Q: What does ML-r2SCAN+rVV10 give for amorphous Ge18Au7Te40Se35 (remark: a learned potential made the glass)?
A: The ρ is 5.3 g/cm³.

Q: What does ML-r2SCAN+rVV10 give for amorphous Ge21Hf23Se56 (remark: a learned potential made the glass)?
A: The ρ is 6.7 g/cm³.

Task: estimate the ML-r2SCAN meta-GGA result for Co86B10W4 glass (remark: a learned potential made the glass).
Answer: ρ 9.3 g/cm³

Task: estimate the ML-r2SCAN+rVV10 result for amorphous 35.2Al2O3–21.1Ta2O5–37.5HfO2–6.2BaO (mol%) (remark: a learned potential made the glass).
Answer: ρ 6.5 g/cm³

Task: estimate the ML-r2SCAN+rVV10 result for amorphous 34.5ZnO–32.5WO3–31.5GeO2–1.5In2O3 (mol%) (remark: a learned potential made the glass).
Answer: ρ 5.4 g/cm³

Task: estimate the ML-r2SCAN meta-GGA result for Co56Fe33Y11 glass (remark: a learned potential made the glass).
Answer: ρ 7.6 g/cm³

Task: estimate the ML-r2SCAN meta-GGA result for amorphous Co56B36Ni8 (remark: a learned potential made the glass).
Answer: ρ 7.9 g/cm³

Q: What does ML-r2SCAN+rVV10 give for amorphous 45HfO2–31ZrO2–24TiO2 (mol%) (remark: a learned potential made the glass)?
A: The ρ is 7.0 g/cm³.

Task: estimate the ML-r2SCAN+rVV10 result for amorphous 55.3Nb2O5–38.8La2O3–5.8HfO2 (mol%) (remark: a learned potential made the glass).
Answer: ρ 5.5 g/cm³

Task: estimate the ML-r2SCAN meta-GGA result for Mg30W70 glass (remark: a learned potential made the glass).
Answer: ρ 12.9 g/cm³

Task: estimate the ML-r2SCAN+rVV10 result for amorphous 67.4HfO2–25.7SrO–7Ta2O5 (mol%) (remark: a learned potential made the glass).
Answer: ρ 8.0 g/cm³

Q: What does ML-r2SCAN+rVV10 give for amorphous 42.4ZnO–40SnO2–17.6In2O3 (mol%) (remark: a learned potential made the glass)?
A: The ρ is 6.5 g/cm³.